Q: What does ML-r²SCAN+U give for HfMnCa$_{2}$O$_{6}$ (I4/m)?
A: The frequency of the highest phonon mode is 822 cm⁻¹.

Task: estimate the ML-r2SCAN result for Ag2Al2SeS3 (C2).
Answer: frequency of the highest phonon mode 485 cm⁻¹

Q: What does ML-r2SCAN give for In$_{2}$BiTe$_{8}$Ru$_{7}$ (Pnma)?
A: The frequency of the highest phonon mode is 251 cm⁻¹.

Task: estimate the ML-r²SCAN+rVV10 result for BaSrMgAs2 (Cmc21).
Answer: frequency of the highest phonon mode 296 cm⁻¹

Q: What does ML-r2SCAN give for GeGa$_{2}$S$_{4}$ (P2$_{1}$2$_{1}$2)?
A: The frequency of the highest phonon mode is 403 cm⁻¹.

Task: estimate the ML-r²SCAN+U result for WCrCaO$_{6}$ (P4$_{2}$nm).
Answer: frequency of the highest phonon mode 847 cm⁻¹

Task: estimate the ML-r²SCAN+rVV10 result for AlLiGeS$_{4}$ (I$\bar{4}$).
Answer: frequency of the highest phonon mode 500 cm⁻¹

Q: What does ML-r2SCAN give for Ga$_{3}$Si$_{3}$N$_{7}$ (P2/c)?
A: The frequency of the highest phonon mode is 1082 cm⁻¹.

Task: estimate the ML-r2SCAN result for NaHSO$_{4}$ (P6$_{3}$/mmc).
Answer: frequency of the highest phonon mode 3310 cm⁻¹

Task: estimate the ML-r²SCAN+rVV10 result for AgAsS$_{2}$ (P2$_{1}$).
Answer: frequency of the highest phonon mode 392 cm⁻¹

Task: estimate the ML-r2SCAN result for B$_{2}$InGaO$_{6}$ (P2$_{1}$/c).
Answer: frequency of the highest phonon mode 1392 cm⁻¹

Q: What does ML-r²SCAN+U give for Ca$_{2}$S$_{3}$O$_{8}$ (P6$_{3}$mc)?
A: The frequency of the highest phonon mode is 1137 cm⁻¹.

Task: estimate the ML-r²SCAN+U+rVV10 result for KCdBr3 (Pnma).
Answer: frequency of the highest phonon mode 188 cm⁻¹

Task: estimate the ML-r²SCAN+rVV10 result for MgSrBaAsP (Cmc2$_{1}$).
Answer: frequency of the highest phonon mode 333 cm⁻¹

Task: estimate the ML-r2SCAN result for GaAg$_{2}$BO$_{4}$ (I$\bar{4}$).
Answer: frequency of the highest phonon mode 1002 cm⁻¹

Task: estimate the ML-r²SCAN+rVV10 result for BaTe$_{3}$ (P$\bar{4}$2$_{1}$m).
Answer: frequency of the highest phonon mode 167 cm⁻¹

Q: What does ML-r²SCAN+U give for Ni$_{4}$MgO$_{5}$ (C2/m)?
A: The frequency of the highest phonon mode is 600 cm⁻¹.

Task: estimate the ML-r2SCAN result for TaYO$_{4}$ (C2/m).
Answer: frequency of the highest phonon mode 957 cm⁻¹

Q: What does ML-r²SCAN+U give for Cu$_{3}$TlO$_{2}$ (I4/mmm)?
A: The frequency of the highest phonon mode is 678 cm⁻¹.

Q: What does ML-r²SCAN+rVV10 give for MgNa$_{3}$Rb$_{3}$Br$_{8}$ (R$\bar{3}$m)?
A: The frequency of the highest phonon mode is 251 cm⁻¹.

Task: estimate the ML-r²SCAN+rVV10 result for LaCaSiPS$_{6}$ (R3).
Answer: frequency of the highest phonon mode 590 cm⁻¹

Q: What does ML-r²SCAN+rVV10 give for Sr$_{5}$Se$_{4}$Te (I4/mmm)?
A: The frequency of the highest phonon mode is 205 cm⁻¹.

Q: What does ML-r²SCAN+rVV10 give for Tl3PaSn2S6 (C2/m)?
A: The frequency of the highest phonon mode is 304 cm⁻¹.

Task: estimate the ML-r²SCAN+rVV10 result for AgB4O6F (C2).
Answer: frequency of the highest phonon mode 1621 cm⁻¹